ML estimates for real and hypothetical materials.

ML-r²SCAN predicts that CuMn2VSe4 [Pc] has a heat of formation of -0.8 eV/atom.